Learned estimates of DFT results.

We ran ML-r²SCAN on Hf2Sc3CoB3Ir3 (P1, No. 1) and found that its log moment slope with log volume is 2.87.